Estimates, from a fitted model

Columns: ML-estimated Young's modulus [gigapascals]; ML-estimated formation enthalpy [eV/atom]; ML-estimated temperature of fusion [K]
Ti2.8Al1.2 = 150 -0.28 1735
CaCu3Zr4O12 = 230 -2.86 2059
Si3C2 = 360 -0.24 2245
TaCr2SbO8 = 290 -2.36 2042
ScTiTaVC4 (Fm-3m) = 440 -0.79 2900
Ti7NbAlIn4N3 = 200 -0.93 1743
Fe0.97W0.03 = 210 0.05 1680
Sm2MgSi2 = 140 -0.74 1803
BiZnSeO = 70 -0.94 1129
Si2P2O = 79 -1.02 1530
Ti0.5Ga0.5N = 330 -1.16 2034
Ti2AlC0.31N0.69 = 290 -1.08 2315
Al0.8Rh6.32V0.8536Nb0.0264 = 340 -0.35 1848
Pd3Ge2 = 110 -0.53 1216
CsCuBr3O6 = 27 -0.50 629
Fe0.77Pt0.23 = 140 -0.10 1643
Sb6Si5 = 57 0.06 844
Ti0.56V0.44C = 480 -0.78 2887
ordered Hf0.75Zr0.25Ge = 190 -0.80 2143
ZrTaTiC4O = 410 -1.16 2784
BeSi = 180 0.02 1201
TlLuTe0.5S1.5 = 64 -1.47 1558
LaAl0.1Ni4.9 = 160 -0.27 1619
Gd2SrFe2O7 = 190 -2.90 2010